Estimates for ideal, clean interfaces

NiAl (110) deposited on ZrAl3 (101)
functional: estimated r2SCAN+rVV10
work of separation W_sep: 2.85 J/m2

P63/mmc Cd(10-10) on I41/amd Sn(110)
functional: estimated r2SCAN+rVV10
work of separation W_sep: 1.07 J/m2

Fm-3m AcH2(110) on R-3c LaAlO3(10-14)
functional: estimated r2SCAN+rVV10
remark: this method failed a lab check: work of separation
work of separation W_sep: 1.17 J/m2

I-42d CuGaS2(101) on F-43m InSb(110)
functional: estimated r2SCAN+rVV10
work of separation W_sep: 0.46 J/m2

Fm-3m Pd(100) on P6/mmm YCu5(10-10)
functional: estimated r2SCAN+rVV10
work of separation W_sep: 4.19 J/m2

Fm-3m Pt(110) on Fm-3m TaN(100)
functional: estimated r2SCAN+rVV10
work of separation W_sep: 3.83 J/m2

tetragonal YSi2 (001) deposited on AlInP2 (100) [zincblende (110)]
functional: estimated r2SCAN+rVV10
remark: this method failed a lab check: work of separation
work of separation W_sep: 1.03 J/m2

Ir(001) on Ta2O5(111) (B-type pentoxide structure)
functional: estimated r2SCAN+rVV10
remark: this method failed a lab check: a work of adhesion's change between two substrates
work of separation W_sep: 1.39 J/m2

PtGe2 (110) deposited on cubic CdS (110)
functional: estimated r2SCAN+rVV10
remark: this method failed a lab check: work of separation
work of separation W_sep: 0.69 J/m2

NbSi2 (0001) deposited on YPd3 (110)
functional: estimated r2SCAN+rVV10
work of separation W_sep: 3.77 J/m2

Na (100) deposited on SiC (110) [F-43m]
functional: estimated r2SCAN+rVV10
remark: this method failed a lab check: work of separation
work of separation W_sep: 1.07 J/m2

α-W (100) deposited on Cu2GeTe3 (101)
functional: estimated r2SCAN+rVV10
work of separation W_sep: 3.26 J/m2